ML-r²SCAN predicts that Al6MoO12 (space group No. 3) (temperature: 300) has a mean κ_lat at 300 K with no phonon–isotope scattering (r2SCAN phonon BTE) of 8.3 W/(m·K).